Estimates, from a fitted model

Columns: ML-estimated band gap [eV]; ML-estimated bulk modulus [GPa]; ML-estimated Debye temperature [K]; ML-estimated linear thermal expansion coefficient [10⁻⁶ K⁻¹]; ML-estimated thermal conductivity [W/(cm K)]
Mg0.98Cu0.02O (Fm-3m, #225), 4.83 160 910 11.7 0.272
RbCu3Mo2S6, 1.50 37 240 16.3 0.0158
La0.8Ce0.2I3, 2.90 22 140 23.6 0.0052
Rb2FeSi3O8, 3.99 59 410 12.0 0.0186
RbGaS1.98Se0.02, 3.53 29 220 21.4 0.0153
Pb3Ge2S8, 2.14 27 190 14.7 0.0088
Sr2SnSe2S2 (P21/m, #11), 2.19 35 210 13.7 0.0106
Li0.06Na1.94IrO3, 0.34 90 350 18.6 0.0329
Zn0.99Cd0.01O, 3.18 140 420 4.3 0.269
Sr2Cu(FO)2, 2.13 90 390 16.4 0.0418
CuIn0.2Ga0.8Se2, 1.50 64 250 9.4 0.0343
BiI0.22Cl0.78O (P4/nmm, #129), 2.34 49 180 20.3 0.0093
BaCa5Te6, 3.36 39 230 14.9 0.0293
SmFe2O5, 1.57 160 480 9.4 0.0387
In0.99La0.01As0.99P0.01, 0.45 59 240 5.0 0.104
Sr3Ho2(PO4)4 (P21/c, #14), 7.12 90 440 11.1 0.0162